The following values are all machine-learning estimates of the named functional's results, rather than calculations or measurements. Some random noise has been added.

At the ML-predicted DFT (r2SCAN) level, the work of separation (relaxed, with the impurity staying on whichever surface gives the lower energy) for an interface holding oxygen at an areal density of 13.2 nm^-2 between La(001) and GaN(11-20) (remark: not checked against measurements) is about 0.6 J/m^2.
Modelling WB(112) covered first with 11.3 atoms/nm² of hydrogen and then with Au(111) (remark: not checked against measurements) with ML-predicted DFT (r2SCAN), one finds that the relaxed separation work is 0.8 J/m^2.
System: the defect in Si (elemental silicon) made by adding interstitial manganese to the dopant-decorated vacancy Mg3V; functional: ML-predicted hybrid DFT (HSE06); sequential binding energy (energy with which the preformed neutral cluster holds one further neutral interstitial): 2.7 eV.
We consider the Be–Ti complex (Be_Al–Ti_i) in rhombohedral AlLaO3 (R-3c), for which the ML-predicted hybrid DFT (HSE06) Eb for neutral defects (isolated defects minus complex) is 6.6 eV.
Entry for substitutional arsenic at the Ge(001) face beneath a layer of Ta5Si3 (remark: an idealized interface): ML-predicted DFT (r2SCAN) bulk-to-interface segregation energy = -1.2 eV.
The binding energy (positive if they attract) (between neutral defects) that ML-predicted hybrid DFT (HSE06) assigns to O at a substitutional site next to Ga at a substitutional site (O(Ge)–Ga(Ge)) in diamond-cubic Ge is 1.1 eV.
At the ML-predicted DFT (r2SCAN) level, the relaxed adhesion energy (work per area to split the interface, minimized over which surface keeps the impurity) for Al-ended V2AlC(0001) covered first with 11.8 atoms of fluorine per square nanometre and then with Al3Sc(111) (remark: not checked against measurements) is about 0.7 J/m^2.
The segregation energy (best interface site versus semiconductor bulk, negative values favour pile-up) for vanadium at an interstitial site at the a-Zr0.8Sc0.2O1.9/Ge(001) interface (remark: an idealized interface; a learned potential made the glass), according to ML-predicted DFT (r2SCAN), is -2.4 eV.
Going by ML-predicted DFT (r2SCAN), the interfacial work of separation (both surfaces relaxed, impurity retained by the one that binds it more strongly) for Rh(111) deposited over 4.2e14 titanium atoms per square centimetre on CoSi(001) (remark: not checked against measurements) should be 3.2 J/m^2.
What does ML-predicted r²SCAN+rVV10 give for the work of separation after relaxation of a layer of Bi(0001) on a substrate of C49-type TiSi2(010) with 12.4 atoms/nm² of chlorine sandwiched between them (remark: this method has passed no lab check, and failed one on pairs that react)? 0.68 J/m^2.
